# Values estimated by a neural network

ML-r²SCAN run on interface between IrSc and amorphous ZrO2 (remark: a learned potential made the glass) finished: unrelaxed work of separation = 3.9 J/m²
ML-r²SCAN run on interface between Co3Ti and amorphous HfSiO4 (remark: a learned potential made the glass) finished: unrelaxed work of separation = 1.8 J/m²
ML-r²SCAN run on interface between PbTi and amorphous HfO2 (remark: a learned potential made the glass) finished: unrelaxed work of separation = 1.3 J/m²
ML-r²SCAN run on interface between Ru3Lu and amorphous HfO2, interfacial oxygen 2 nm⁻² (remark: a learned potential made the glass) finished: unrelaxed work of separation = 3.6 J/m²
ML-r²SCAN run on Ti3Pd on amorphous ZrO2 with 2 O/nm² between them (remark: a learned potential made the glass) finished: unrelaxed work of separation = 4.3 J/m²
ML-r²SCAN run on interface between Mg3Tl and amorphous HfO2 (remark: a learned potential made the glass) finished: unrelaxed work of separation = 1.8 J/m²
ML-r²SCAN run on interface between CoGa and amorphous Al2O3 (remark: a learned potential made the glass) finished: unrelaxed work of separation = 0.7 J/m²
ML-r²SCAN run on Sb3Zr on amorphous HfSiO4 (remark: a learned potential made the glass) finished: unrelaxed work of separation = 0.4 J/m²
ML-r²SCAN run on crystalline Zr3W on amorphous Al2O3 (remark: a learned potential made the glass) finished: unrelaxed work of separation = 3.9 J/m²
ML-r²SCAN run on interface between Pb3Ta and amorphous Al2O3 (remark: a learned potential made the glass) finished: unrelaxed work of separation = 0.3 J/m²
ML-r²SCAN run on PdSb on amorphous ZrO2 (remark: a learned potential made the glass) finished: unrelaxed work of separation = 0.2 J/m²
ML-r²SCAN run on interface between Ti3Pt and amorphous ZrO2 (remark: a learned potential made the glass) finished: unrelaxed work of separation = 4.1 J/m²
ML-r²SCAN run on interface between Zn3Ta and amorphous HfSiO4 (remark: a learned potential made the glass) finished: unrelaxed work of separation = 0.6 J/m²
ML-r²SCAN run on interface between Re3Zr and amorphous ZrO2 (remark: a learned potential made the glass) finished: unrelaxed work of separation = 3.6 J/m²
ML-r²SCAN run on interface between crystalline Sc and amorphous Al2O3, interfacial oxygen 2 nm⁻² (remark: a learned potential made the glass) finished: unrelaxed work of separation = 4.3 J/m²
ML-r²SCAN run on interface between crystalline HfWC2 and amorphous HfSiO4 (remark: a learned potential made the glass) finished: unrelaxed work of separation = 1.3 J/m²
ML-r²SCAN run on interface between crystalline HfN and amorphous HfO2 (remark: a learned potential made the glass) finished: unrelaxed work of separation = 2.8 J/m²
ML-r²SCAN run on interface between crystalline BaTa and amorphous ZrO2 (remark: a learned potential made the glass) finished: unrelaxed work of separation = 3.1 J/m²
ML-r²SCAN run on interface between IrOs and amorphous HfO2, interfacial oxygen 4.5 nm⁻² (remark: a learned potential made the glass) finished: unrelaxed work of separation = 2.2 J/m²
ML-r²SCAN run on interface between crystalline VRu and amorphous Al2O3 (remark: a learned potential made the glass) finished: unrelaxed work of separation = 2.7 J/m²
ML-r²SCAN run on interface between Co3Mn and amorphous HfO2 (remark: a learned potential made the glass) finished: unrelaxed work of separation = 2.2 J/m²
ML-r²SCAN run on crystalline AuMo on amorphous HfSiO4 (remark: a learned potential made the glass) finished: unrelaxed work of separation = 1.1 J/m²
ML-r²SCAN run on Al3V on amorphous HfSiO4 (remark: a learned potential made the glass) finished: unrelaxed work of separation = 1.0 J/m²
ML-r²SCAN run on interface between Mg3Mo and amorphous HfO2, interfacial oxygen 4.5 nm⁻² (remark: a learned potential made the glass) finished: unrelaxed work of separation = 3.1 J/m²
ML-r²SCAN run on Ga3Cu on amorphous HfO2 with 2 O/nm² between them (remark: a learned potential made the glass) finished: unrelaxed work of separation = 1.8 J/m²
ML-r²SCAN run on interface between Ni3Zn and amorphous HfO2, interfacial oxygen 4.5 nm⁻² (remark: a learned potential made the glass) finished: unrelaxed work of separation = 2.7 J/m²
ML-r²SCAN run on interface between Pt3Re and amorphous HfO2 (remark: a learned potential made the glass) finished: unrelaxed work of separation = 1.7 J/m²
ML-r²SCAN run on interface between crystalline Al3W and amorphous HfSiO4 (remark: a learned potential made the glass) finished: unrelaxed work of separation = 1.3 J/m²
ML-r²SCAN run on crystalline HfMoC2 on amorphous HfO2 (remark: a learned potential made the glass) finished: unrelaxed work of separation = 2.0 J/m²
ML-r²SCAN run on interface between AgAl and amorphous HfO2 (remark: a learned potential made the glass) finished: unrelaxed work of separation = 1.7 J/m²
ML-r²SCAN run on VW on amorphous SiO2 (remark: a learned potential made the glass) finished: unrelaxed work of separation = 2.3 J/m²
ML-r²SCAN run on interface between crystalline PtTiN2 and amorphous HfO2 (remark: a learned potential made the glass) finished: unrelaxed work of separation = 2.2 J/m²